formula, symmetry, case, method, remark, result
Au₇Al₅, C2/m, -, ML-r2SCAN meta-GGA, -, enthalpy of formation -0.3 eV/atom
"junction between GaAs₁₋ₓSbₓ (x = 0.5) and MgS₀.₁₂₅Se₀.₃₁₂₅Te₀.₅₆₂₅, pseudomorphic on In₀.₃₇₅Al₀.₆₂₅As(001)", -, -, ML-HSE06 with spin–orbit coupling, this method failed a lab check, VBM of GaAs₀.₅Sb₀.₅ relative to MgS₀.₁₂₅Se₀.₃₁₂₅Te₀.₅₆₂₅ 1.2 eV
(110)-oriented SmNi₂Ge₂ surface, I4/mmm, -, ML-r2SCAN meta-GGA, -, work function 4.0 eV
PbCu₂GeSe₄, P1̄, -, ML-r2SCAN meta-GGA, without LO-TO splitting, ω_max(Γ) 254 cm-1
glassy 55.9Al₂O₃·30.5HfO₂·13.6Y₂O₃, -, -, ML-r²SCAN+rVV10, a learned potential made the glass, mass density 4.9 g/cc
PtGa₂V₂Te₇, P6₃/mmc, -, ML-r²SCAN+rVV10, -, G 21 GPa
AgGe₂Bi₃S₇, P1̄, -, "ML-r²SCAN, quasi-harmonic to first order", -, average linear CTE at 300 K (r2SCAN) 17 ppm/°C
Sn₂CuAl₆Si₄, R3̄m, -, ML-r2SCAN meta-GGA, -, plasma frequency ωp 3.9 eV
K2BeH4, Pnma, -, ML-HSE06 hybrid DFT, -, high-frequency dielectric constant 2.6
Pd₁₂Ir₅Ag, C2/m, -, ML-r2SCAN meta-GGA, -, enthalpy of formation 0.1 eV/atom
bilayer AgAs, -, -, ML-r²SCAN+rVV10, this method failed a lab check, work of adhesion 0.42 J/m2
NaNd₅Se₈, I4̄, bismuth on the selenium site, "an ML model of the study of a defect (r²SCAN+rVV10, against HSE06's band edges)", further charges may be stable, ΔEf of the defect at midgap under optimal growth conditions for its formation 1.4 eV